Estimates from a network trained on simulations for real and hypothetical materials

ML-r²SCAN predicts that tetragonal YTaGa (P4/nmm) has a LSPR quality factor −ε′/ε″ (λ = 633 nm) of 0.05.

ML-r²SCAN predicts that tetragonal Ca3Sc5Ni15Pt2Au (I4/mcm) has a ΔE_f with SOC of -0.42 eV per atom.

ML-r2SCAN+rVV10 predicts that SnO2(100) covered by CuFeO2(01-12) has an interface dipole of -1.26 eV.

ML-r²SCAN predicts that Si8Ag14Pt7Se28S (P-3m1) has an A^U of 0.83.

ML-r2SCAN with spin–orbit coupling gives monoclinic N18H8S6 (P2_1/c) a r2SCAN E_g w/ SOC of 2.69 eV.

ML-r²SCAN gives AlGa2CoBi4O12 (P2/c) a Θ_CW of -56 K.

ML-r²SCAN gives NpTe2 (I-43m) an Im ε_inter at ħω = 2 eV of 7.5.

ML-r²SCAN gives orthorhombic Ca3ZnSi6Ir7 (Cmmm) an Im ε_inter at ħω = 0.5 eV of 53.